Estimated by a model fitted to DFT

With ML-r2SCAN+rVV10, we obtain for tetragonal SrNb4O6(001)/CrB-type TaB(010) a work of separation W_sep of 2.2 J m-2.
With ML-r2SCAN+rVV10, we obtain for cubic Co2MnSi(110)/fcc Rh(110) a work of separation W_sep of 4.7 J m-2.
Calculations on bcc V(110)/perovskite GdGaO3(100) with ML-r2SCAN+rVV10 (remark: this method failed a lab check: work of separation) yield a work of separation W_sep of 3.1 J m-2.
Calculations on Pm-3m VIr3(110) on P-4m2 Si3Ge(110) [diamond structure (100)] with ML-r2SCAN+rVV10 (remark: this method failed a lab check: work of separation) yield a work of separation W_sep of 4.2 J m-2.
Calculations on fcc Ag(111)/rhombohedral AlF3(0001) with ML-r2SCAN+rVV10 (remark: this method failed a lab check: work of separation) yield a work of separation W_sep of 0.2 J m-2.
Calculations on CsCl-type PrCd(111)/orthorhombic Pt2Ge3(100) with ML-r2SCAN+rVV10 yield a work of separation W_sep of 3 J m-2.
Calculations on P-3m1 Nd2O2Se(0001) on I41/a CaZnF4(001) with ML-r2SCAN+rVV10 yield a work of separation W_sep of 1.2 J m-2.
With ML-r2SCAN+rVV10, we obtain for hexagonal TaB2(10-11)/cubic LiZn(100) a work of separation W_sep of 2.1 J m-2.
Calculations on I4/mmm Y2BiO2(001) on F-43m LiAlSi(100) with ML-r2SCAN+rVV10 (remark: this method failed a lab check: work of separation) yield a work of separation W_sep of 2.3 J m-2.
With ML-r2SCAN+rVV10, we obtain for monoclinic NbTe2(20-1)/hexagonal Ti3Se4(10-10) a work of separation W_sep of 1.1 J m-2.
Calculations on Rh(001) on top of B-ended AlB2(0001) with ML-r2SCAN+rVV10 (remark: this method has passed no lab check, and failed one on pairs that react) yield a work of separation W_sep of 4.6 J m-2.
With ML-r2SCAN+rVV10, we obtain for P63/m Nb3Se4(11-20) on P-3m1 HfTe2(0001) a work of separation W_sep of 0.3 J m-2.
With ML-r2SCAN+rVV10, we obtain for Pm-3m LaZn(110) on Pm-3m Po(100) a work of separation W_sep of 1.6 J m-2.
Calculations on tetragonal FePt(001)/orthorhombic Cr3C2(100) with ML-r2SCAN+rVV10 yield a work of separation W_sep of 5.7 J m-2.
Calculations on hexagonal WC(10-10)/orthorhombic HfSi(001) with ML-r2SCAN+rVV10 yield a work of separation W_sep of 3.3 J m-2.
Calculations on bcc W(100)/Chevrel-phase Mo3Te4(10-11) with ML-r2SCAN+rVV10 yield a work of separation W_sep of 2.6 J m-2.
With ML-r2SCAN+rVV10, we obtain for trigonal Ti6O(0001)/tetragonal TiAl(001) a work of separation W_sep of 4.4 J m-2.
With ML-r2SCAN+rVV10, we obtain for tetragonal MgF2(100)/cubic PbTe(100) a work of separation W_sep of 0.4 J m-2.
With ML-r2SCAN+rVV10, we obtain for P-1 CaGe2O5(10-1) on P63mc GaN(11-20) a work of separation W_sep of 1.4 J m-2.
Calculations on Pm-3m NiAl(110) on Pm-3m YAg(110) with ML-r2SCAN+rVV10 yield a work of separation W_sep of 2.7 J m-2.
With ML-r2SCAN+rVV10, we obtain for rhombohedral MgPdF6(01-12)/rhombohedral Ga2O3(01-12) a work of separation W_sep of 0.8 J m-2.
Calculations on body-centered tetragonal In(101)/monoclinic TaSb2(20-1) with ML-r2SCAN+rVV10 yield a work of separation W_sep of 1.2 J m-2.
With ML-r2SCAN+rVV10, we obtain for antifluorite Na2Te(110)/chalcopyrite AgInTe2(110) a work of separation W_sep of 0.4 J m-2.
Calculations on trigonal SrMg2N2(0001)/tetragonal CuAlS2(101) with ML-r2SCAN+rVV10 yield a work of separation W_sep of 1.2 J m-2.
With ML-r2SCAN+rVV10, we obtain for Fm-3m Ag(110) on P-3m1 SnS2(0001) (remark: this method failed a lab check: work of separation) a work of separation W_sep of 0.9 J m-2.
Calculations on cubic Fe(100)/rock-salt NiO(100) with ML-r2SCAN+rVV10 (remark: this method failed a lab check: work of separation) yield a work of separation W_sep of 2.6 J m-2.
Calculations on I-42m Ag2ZnSnS4(110) on Ibam SiSe2(110) with ML-r2SCAN+rVV10 yield a work of separation W_sep of 0.3 J m-2.
With ML-r2SCAN+rVV10, we obtain for tetragonal PdHg(111)/tetragonal Cr5B3(001) a work of separation W_sep of 3.5 J m-2.
Calculations on P6/mmm MgB2(10-10) on P63/mmc InSe(0001) with ML-r2SCAN+rVV10 (remark: this method failed a lab check: work of separation) yield a work of separation W_sep of 1 J m-2.
With ML-r2SCAN+rVV10, we obtain for hexagonal Sm(0001)/cubic ZrN(100) a work of separation W_sep of 2.3 J m-2.
With ML-r2SCAN+rVV10, we obtain for rock-salt TbTe(100)/hexagonal Ru2B3(10-11) a work of separation W_sep of 2.3 J m-2.
With ML-r2SCAN+rVV10, we obtain for K(110) on LiGaO2(100) (β-NaFeO2 structure) (remark: this method failed a lab check: a work of adhesion's change between two substrates) a work of separation W_sep of 1.1 J m-2.